ML-r2SCAN and r2SCAN+rVV10 gives K5NaCl6 (C2/m) a birefringence of 0.000.
ML-r²SCAN gives cubic AlNb₃N₄ (#221) a resistivity–mean free path product (ρλ) of 6.18 ×10⁻¹⁶ Ω m².
ML-r²SCAN predicts that tetragonal GaAu₆Mg₂ (#136) has a best-axis ρλ of 13.3 ×10⁻¹⁶ Ω m².
ML-r²SCAN gives trigonal Al₂ScAu₂La (#164) an interband imaginary permittivity ε″ at 5 eV of 8.8.
ML-r²SCAN gives tetragonal Mo₂MgSrO₈ (#119) a ΔE to next CB of 0.31 eV.
ML-r²SCAN predicts that trigonal Bi₂Sr₂S₅ (#143) has a vibrational free energy at 100 K of 21.3 meV per atom.
ML-r²SCAN gives orthorhombic MgCa₃O₄ (#65) a position of the strongest infrared absorption band of 279 cm-1.
ML-r²SCAN predicts that FCuRhPt (Pmmm) has a SOC-corrected cohesive energy of 4.32 eV atom⁻¹.
ML-r²SCAN predicts that orthorhombic Sn₆La₈Sr₄Sb₂P (#47) has a C11 of 86 GPa.
ML-r²SCAN predicts that tetragonal Co₅Cu₁₁Si₄Ag₄ (#123) has a daylight transmittance of a 10 nm film of 27.5 %.
ML-r²SCAN predicts that La3Y2Ga3O12 (Ia-3d) has a ΔE to next CB of 0.77 eV.
ML-r2SCANh gives Ca2MnSi2O7 (P-421m) a magnetic moment of 0.000 Bohr magnetons per atom.